# Properties predicted by machine learning for known or invented materials (not calculations)

Calculations on Cu<sub>3</sub>TeS [P2<sub>1</sub>/m, no. 11] with ML-r²SCAN+rVV10 yield an E<sub>f</sub> of -0.11 eV/atom.
Calculations on ZrLu<sub>2</sub>O<sub>5</sub> [C2/m, no. 12] with ML-r2SCAN meta-GGA yield an E<sub>f</sub> of -3.77 eV/atom.
With ML-r2SCAN meta-GGA, we obtain for amorphous Co51B26Fe16W7 (remark: a learned potential made the glass; the modulus is about 15% above a fully relaxed glass's) a tensile modulus of 202 GPa.
Calculations on a (010)-oriented ZnBaF<sub>4</sub> surface [Cmc2<sub>1</sub>, no. 36] (from the bulk band edges) with ML-HSE06 hybrid DFT yield an IP of 8.84 eV.